Values estimated by a neural network for real and hypothetical materials.

When P21/c As2Se3 (010) grown on Imma Zn2SnO4 (010) [spinel (110)] is calculated with ML-r2SCAN+rVV10 (remark: this method failed a lab check), the interfacial work of separation is 0.81 J/m^2.
When amorphous Si16.3B8.4Mg6.5Al6.8O62 is calculated with ML-r2SCAN+rVV10 (remark: a learned potential made the glass), the per-atom formation energy is -2.91 eV/atom.
We ran ML-HSE06 on cubic BaMnO3 (111) (from the bulk band edges) and found that its E_vac − E_VBM is 5.35 eV.
We ran ML-r²SCAN on orthorhombic RbNb6O15F in Amm2 and found that its me* is 0.82 m_e.
We ran ML-r2SCAN+rVV10 with HSE06 band edges on P63/mmc AgAlO2(11-20) on Fm-3m PbS(100) and found that its valence band offset ΔEv (positive if lower in PbS) is -1.55 eV.
We ran ML-r²SCAN on YSc3Al3Fe2Si5 in I4/mmm and found that its shear elastic modulus is 82 GPa.
When amorphous zirconium-tantalum-boron (75 at.% Zr, 4 at.% Ta and 21 at.% B) is calculated with ML-r²SCAN (remark: a learned potential made the glass), the per-atom formation energy is -0.09 eV/atom.
When rhombohedral Mg3Cr3Cu6Se3S17 in R-3m is calculated with ML-HSE06, the predicted VBM–CBM gap is 0.00 eV.
When I4/mmm BaO2 (001)/R-3m Al4C3 (0001) is calculated with ML-r2SCAN+rVV10 with HSE06 band edges, the valence band offset ΔEv (positive if lower in Al4C3) is -1.65 eV.
When the (01-11) surface of LuCo2C2 in P-3m1 is calculated with ML-r²SCAN, the γ_surf is 1.68 J/m^2.
When rhombohedral LaMoN3 (12-32) in R3c (from the bulk band edges) is calculated with ML-HSE06, the E_vac − E_VBM is 5.57 eV.
When O substituting for F (O_{F}) in rhombohedral CaSnF6 in R-3 is calculated with ML-r2SCAN with HSE06 band edges (remark: further charges may be stable), the acceptor level (-1/0) above Ev is 5.08 eV.